Learned estimates of DFT results for known or invented materials:

Calculations on amorphous W65As35 oxide with ML-r²SCAN+rVV10 (remark: a learned potential made the glass) yield a mass density of 5.03 g/cm³.
With ML-r²SCAN, we obtain for a-W–Si–P (31 at.% W, 44 at.% Si and 25 at.% P) (remark: a learned potential made the glass) a mass density of 8.38 g/cm³.
With ML-r²SCAN, we obtain for a-Ni–Ti–Si–N (47 at.% Ni, 10 at.% Ti, 13 at.% Si and 30 at.% N) (remark: a learned potential made the glass) a mass density of 6.12 g/cm³.
Calculations on a-InMgCaOx (In:Mg:Ca = 60:36:4) with ML-r²SCAN+rVV10 (remark: a learned potential made the glass) yield a mass density of 5.65 g/cm³.
With ML-r²SCAN, we obtain for a-Co–Zn–Si (48 at.% Co, 11 at.% Zn and 41 at.% Si) (remark: a learned potential made the glass) a mass density of 6.79 g/cm³.
With ML-r²SCAN+rVV10, we obtain for a-ZrAlTiOx (Zr:Al:Ti = 77:15:8) (remark: a learned potential made the glass) a mass density of 5.13 g/cm³.
With ML-r²SCAN+rVV10, we obtain for amorphous boron lanthanum oxide (La/(B+La) = 0.43) (remark: a learned potential made the glass) a mass density of 4.57 g/cm³.
Calculations on a-TaSiMgOx (Ta:Si:Mg = 73:19:8) with ML-r²SCAN+rVV10 (remark: a learned potential made the glass) yield a mass density of 6.39 g/cm³.
Calculations on amorphous W–Mo–Y alloy (46 at.% W, 36 at.% Mo and 18 at.% Y) with ML-r²SCAN (remark: a learned potential made the glass) yield a mass density of 12.03 g/cm³.
Calculations on amorphous Ta63Y20Hf9Al8 oxide with ML-r²SCAN+rVV10 (remark: a learned potential made the glass) yield a mass density of 7.27 g/cm³.
Calculations on amorphous P51Sn34W15 oxide with ML-r²SCAN+rVV10 (remark: a learned potential made the glass) yield a mass density of 4.32 g/cm³.
With ML-r²SCAN+rVV10, we obtain for amorphous Hf53B47 oxide (remark: a learned potential made the glass) a mass density of 6.48 g/cm³.
With ML-r²SCAN+rVV10, we obtain for a-Ge–As–Te–S (15 at.% Ge, 9 at.% As, 65 at.% Te and 11 at.% S) (remark: a learned potential made the glass) a mass density of 5.13 g/cm³.
With ML-r²SCAN+rVV10, we obtain for a-SnHfZnGeOx (Sn:Hf:Zn:Ge = 66:18:11:5) (remark: a learned potential made the glass) a mass density of 6.94 g/cm³.
With ML-r²SCAN+rVV10, we obtain for a-Si-Mg-O-N (cation ratio Si:Mg = 64:36, N/(N+O) = 0.51) (remark: a learned potential made the glass) a mass density of 2.87 g/cm³.
With ML-r²SCAN+rVV10, we obtain for amorphous zinc tin oxide (Zn0.67Sn0.33O1.33) (remark: a learned potential made the glass) a mass density of 6.09 g/cm³.
Calculations on a-Sn-Zr-O-N (cation ratio Sn:Zr = 93:7, N/(N+O) = 0.79) with ML-r²SCAN+rVV10 (remark: a learned potential made the glass) yield a mass density of 6.42 g/cm³.
Calculations on a-HfLaYOx (Hf:La:Y = 58:24:18) with ML-r²SCAN+rVV10 (remark: a learned potential made the glass) yield a mass density of 7.86 g/cm³.
Calculations on amorphous Co–Ni–B alloy (69 at.% Co, 23 at.% Ni and 8 at.% B) with ML-r²SCAN (remark: a learned potential made the glass) yield a mass density of 8.71 g/cm³.
Calculations on amorphous hafnium germanium titanium silicon oxide (Ge/(Hf+Ge+Ti+Si) = 0.29, Ti/(Hf+Ge+Ti+Si) = 0.28, Si/(Hf+Ge+Ti+Si) = 0.14) with ML-r²SCAN+rVV10 (remark: a learned potential made the glass) yield a mass density of 5.26 g/cm³.
With ML-r²SCAN+rVV10, we obtain for a-BGeAlOx (B:Ge:Al = 56:23:21) (remark: a learned potential made the glass) a mass density of 2.59 g/cm³.
Calculations on amorphous Si53Ni27Hf20 with ML-r²SCAN (remark: a learned potential made the glass) yield a mass density of 7.88 g/cm³.
With ML-r²SCAN, we obtain for a-Ti–Nb–N (40 at.% Ti, 24 at.% Nb and 36 at.% N) (remark: a learned potential made the glass) a mass density of 5.95 g/cm³.
With ML-r²SCAN+rVV10, we obtain for a-ZrTiBiOx (Zr:Ti:Bi = 46:33:21) (remark: a learned potential made the glass) a mass density of 5.84 g/cm³.
With ML-r²SCAN+rVV10, we obtain for a-Al-Na-Ca-O-N (cation ratio Al:Na:Ca = 73:21:6, N/(N+O) = 0.17) (remark: a learned potential made the glass) a mass density of 2.87 g/cm³.
Calculations on a-SiZnSnWOx (Si:Zn:Sn:W = 33:32:19:16) with ML-r²SCAN+rVV10 (remark: a learned potential made the glass) yield a mass density of 4.84 g/cm³.
Calculations on amorphous zirconium silicon oxide (Zr0.87Si0.13O2) with ML-r²SCAN+rVV10 (remark: a learned potential made the glass) yield a mass density of 5.11 g/cm³.
Calculations on amorphous Ta53Co40Hf7 oxide with ML-r²SCAN+rVV10 (remark: a learned potential made the glass) yield a mass density of 7.31 g/cm³.
Calculations on a-TiBiSiOx (Ti:Bi:Si = 65:20:15) with ML-r²SCAN+rVV10 (remark: a learned potential made the glass) yield a mass density of 4.84 g/cm³.
Calculations on a-Ni–Si–P (58 at.% Ni, 24 at.% Si and 18 at.% P) with ML-r²SCAN (remark: a learned potential made the glass) yield a mass density of 6.52 g/cm³.
With ML-r²SCAN+rVV10, we obtain for amorphous Al86Ta14 oxide (remark: a learned potential made the glass) a mass density of 4.24 g/cm³.
Calculations on a-Ca–Ta–Te–Se (13 at.% Ca, 11 at.% Ta, 25 at.% Te and 51 at.% Se) with ML-r²SCAN+rVV10 (remark: a learned potential made the glass) yield a mass density of 5.25 g/cm³.